Output of a DFT surrogate (not simulated directly):

| crystal | method | remark | density [g/cm^3] |
|---|---|---|---|
| melt-quenched amorphous lanthanum aluminum oxide (La0.78Al0.22O1.5) | ML-r2SCAN+rVV10 | a learned potential made the glass | 5.75 |
| melt-quenched amorphous Si-Ca-La-Al-O-N (cation ratio Si:Ca:La:Al = 53:28:13:6, N/(N+O) = 0.17) | ML-r2SCAN+rVV10 | a learned potential made the glass | 3.38 |
| melt-quenched amorphous Zr–B (32 at.% Zr and 68 at.% B) | ML-r²SCAN | a learned potential made the glass | 5.77 |
| amorphous Zr48Ta44Co8 | ML-r²SCAN | a learned potential made the glass | 10.66 |